Neural-network predictions for possibly hypothetical materials (not first-principles results)

[ML-r²SCAN] Ca3Pt2Y (No. 26): reflectivity at 550 nm = 58 %
[ML-r²SCAN] NRh2 (No. 194): reflectivity at 550 nm = 59 %
[ML-r²SCAN] Zr6ORh (I4/mmm): reflectivity at 550 nm = 59 %
[ML-r²SCAN] AlGe4Hf2Pd4 (No. 71): reflectivity at 550 nm = 50 %
[ML-r²SCAN] Au2Ba3Zn (No. 115): reflectivity at 550 nm = 49 %
[ML-r²SCAN] CuGa2Sb8 (No. 53): reflectivity at 550 nm = 59 %
[ML-r²SCAN] Mn9Pt2S6 (No. 189): reflectivity at 550 nm = 44 %
[ML-r²SCAN] CrAl2 (Cmce): reflectivity at 550 nm = 54 %
[ML-r²SCAN] Gd3O6S2SeTh6 (No. 156): reflectivity at 550 nm = 48 %
[ML-r²SCAN] Ag3InSn2 (No. 63): reflectivity at 550 nm = 76 %
[ML-r²SCAN] NiPtRh2 (No. 119): reflectivity at 550 nm = 78 %
[ML-r²SCAN] UScB2 (Pnma): reflectivity at 550 nm = 50 %
[ML-r²SCAN] VNi2Zn (P4/mmm): reflectivity at 550 nm = 59 %
[ML-r²SCAN] Ga5SnYZr8 (No. 69): reflectivity at 550 nm = 49 %
[ML-r²SCAN] Ba2Ni4PtSb3 (No. 115): reflectivity at 550 nm = 46 %
[ML-r²SCAN] Au2CoFe4Rh (No. 115): reflectivity at 550 nm = 59 %
[ML-r²SCAN] Au4Hf4Sr3 (No. 71): reflectivity at 550 nm = 50 %
[ML-r²SCAN] Ca8Co3In9Si9Y (No. 99): reflectivity at 550 nm = 52 %
[ML-r²SCAN] Co4ScTi2Zn2 (No. 6): reflectivity at 550 nm = 54 %
[ML-r²SCAN] Ir7Pt16Ti6V5 (No. 127): reflectivity at 550 nm = 61 %
[ML-r²SCAN] CuPtSb2Tm2 (No. 216): reflectivity at 550 nm = 44 %
[ML-r²SCAN] InPtSb2Sr (No. 129): reflectivity at 550 nm = 50 %
[ML-r²SCAN] Pr2Pt3Rh (No. 166): reflectivity at 550 nm = 59 %
[ML-r²SCAN] B4Mo2Ti (No. 71): reflectivity at 550 nm = 57 %